Surrogate-model predictions

{"compound": "Ru₂Si(100) with a WP₂(021) overlayer", "method": "ML-predicted r2SCAN+rVV10", "work per unit area to separate the interface into two free surfaces [J/m^2]": 4.55}
{"compound": "Pm-3n Nb3Ge(111) on R3m InSe(0001)", "method": "ML-predicted r2SCAN+rVV10", "remark": "this method failed a lab check: work of separation", "work per unit area to separate the interface into two free surfaces [J/m^2]": 2.02}
{"compound": "cubic ZnS(110) with a Fe₂B(211) overlayer", "method": "ML-predicted r2SCAN+rVV10", "remark": "this method failed a lab check: work of separation", "work per unit area to separate the interface into two free surfaces [J/m^2]": 1.3}
{"compound": "InAs(110) with a HfS₃(001) overlayer", "method": "ML-predicted r2SCAN+rVV10", "work per unit area to separate the interface into two free surfaces [J/m^2]": 0.26}
{"compound": "Pnma IrSi(101) on Fm-3m LaTe(100)", "method": "ML-predicted r2SCAN+rVV10", "work per unit area to separate the interface into two free surfaces [J/m^2]": 1.95}
{"compound": "Mo₂N(100) with a hexagonal NbN(101̄0) overlayer", "method": "ML-predicted r2SCAN+rVV10", "work per unit area to separate the interface into two free surfaces [J/m^2]": 3.92}
{"compound": "Ti(101̄0) with a Ta₂Ni(101) overlayer", "method": "ML-predicted r2SCAN+rVV10", "work per unit area to separate the interface into two free surfaces [J/m^2]": 4.73}
{"compound": "GaAsO₄(011̄2) with an Ag(111) overlayer", "method": "ML-predicted r2SCAN+rVV10", "remark": "this method failed a lab check: work of separation", "work per unit area to separate the interface into two free surfaces [J/m^2]": 0.86}
{"compound": "Fm-3m AgCl(100) on Fm-3m Na2S(111)", "method": "ML-predicted r2SCAN+rVV10", "work per unit area to separate the interface into two free surfaces [J/m^2]": 0.6}
{"compound": "YCuS₂(001) with a Zr₅Si₃(0001) overlayer", "method": "ML-predicted r2SCAN+rVV10", "remark": "this method failed a lab check: work of separation", "work per unit area to separate the interface into two free surfaces [J/m^2]": 1.64}
{"compound": "InS(010) with an InP(110) overlayer", "method": "ML-predicted r2SCAN+rVV10", "work per unit area to separate the interface into two free surfaces [J/m^2]": 1}
{"compound": "InGaAs₂(100) [zincblende (110)] with a LaScO₃(001) overlayer", "method": "ML-predicted r2SCAN+rVV10", "work per unit area to separate the interface into two free surfaces [J/m^2]": 1.38}